Estimated by a model fitted to DFT

Sc2O3, Ta_i^+3, bixbyite; ML-estimated r2SCAN; diffusion barrier 2.22 eV
GaSb, Ba_Ga–V_Ga complex in the +2 charge state, zinc-blende; ML-predicted r2SCAN; energy barrier for diffusion (excluding formation) 2.11 eV
zinc-blende ZnTe, Fe_i carrying total charge +2; ML-predicted HSE06; rate-limiting migration barrier 0.61 eV
Al2O3 (R-3c), 0 state of Si_O bound to a nearest-neighbour O vacancy, corundum; ML-predicted HSE06; migration energy 3.37 eV
ZrSiO4, vacancy-mediated Cl_O (V_O partner) with charge +3, zircon-type; surrogate r2SCAN; hopping barrier for long-range diffusion 2.72 eV
BAs (F-43m), Be migration by the vacancy mechanism, zinc-blende, on B's site, paired with a vacancy of B, charge 0; surrogate r2SCAN; hopping barrier for long-range diffusion 3.55 eV
Cu2O (Pn-3m), interstitial bromine diffusion, cuprite, charge +1; ML-predicted r2SCAN; activation energy for migration 0.46 eV
Co, vacancy-mediated As_Co (V_Co partner), hcp; surrogate r2SCAN; activation energy for migration 0.79 eV
SiC (F-43m), Sr migration by the vacancy mechanism, 3C, on Si's site, paired with a vacancy of Si, charge -4; ML-HSE06; migration barrier 4.22 eV
germanium, O substituting Ge and migrating via a Ge vacancy in charge state +1; ML-predicted r2SCAN; rate-limiting migration barrier 2.54 eV
GaAs (F-43m), tantalum migration by the interstitial mechanism, zinc-blende, charge 0; ML-predicted r2SCAN; migration barrier 1.64 eV
AlN (P63mc), migration of interstitial Ta, wurtzite, charge 0; surrogate r2SCAN; migration barrier 1.67 eV
rutile TiO2, Te interstitial in the +6 charge state; ML-estimated r2SCAN; migration barrier 1.81 eV
tetragonal SrTiO3, interstitially diffusing H carrying total charge -1; ML-r2SCAN; migration energy 0.91 eV
CoSi2, vacancy-assisted Te on Si sites (with V_Si), fluorite-type; estimated r2SCAN; migration enthalpy 2.27 eV
YOF (R-3m), Be migration by the vacancy mechanism, rhombohedral, on Y's site, paired with a vacancy of Y, charge -4; ML-predicted HSE06; energy barrier for diffusion (excluding formation) 2.35 eV
monoclinic HfO2, Br_O-V_O pair in charge state +1; surrogate r2SCAN; long-range migration barrier 2.97 eV
ZnO (P63mc), In hopping via vacancies, wurtzite, on Zn's site, paired with a vacancy of Zn, charge -1; estimated HSE06; migration energy 1.26 eV
CaF2, Cr atom at an interstitial site in charge state +1, fluorite-type; ML-predicted HSE06; kinetic barrier to long-range diffusion 1.88 eV
ZrO2, Zr-site Sc with an adjacent Zr vacancy [-5], tetragonal; ML-r2SCAN; migration barrier 2.98 eV
bixbyite Y2O3, Te(i) in charge state +2; ML-estimated r2SCAN; migration barrier 1.43 eV
HfZrO4 (Pc), migration of interstitial iron, ordered ferroelectric, charge +3; estimated r2SCAN; migration enthalpy 2.53 eV
HfSiO4 (I41/amd), Pd on interstitial sites carrying total charge +1, zircon-type; ML-predicted HSE06; kinetic barrier to long-range diffusion 0.5 eV
zinc-blende GaP, Be(i) with charge 0; surrogate r2SCAN; migration energy 0.81 eV
GeO2 (P3121), Co migration by the interstitial mechanism, α-quartz, charge 0; surrogate HSE06; hopping barrier for long-range diffusion 0.4 eV
Pt (Fm-3m), Ta migration by the vacancy mechanism, fcc, on Pt's site, paired with a vacancy of Pt; estimated r2SCAN; rate-limiting migration barrier 1.49 eV
BeO, Ga(Be) diffusing via V(Be) in charge state -1, wurtzite; ML-estimated HSE06; migration energy 1.98 eV
In2O3, Li on In moving with a neighbouring V_In [-5], bixbyite; surrogate HSE06; energy barrier for diffusion (excluding formation) 1.58 eV
YF3 (Pnma), interstitial Pd diffusion, orthorhombic, charge +1; ML-predicted r2SCAN; migration barrier 1.18 eV
zinc-blende CdTe, interstitial B atom in the -1 charge state; ML-predicted r2SCAN; long-range migration barrier 0.76 eV
Nb (Im-3m), Ru substituting Nb and migrating via a Nb vacancy, bcc; ML-predicted r2SCAN; diffusion barrier 1.66 eV
ZrN, Al_N–V_N complex, rock-salt; estimated r2SCAN; migration energy 4.24 eV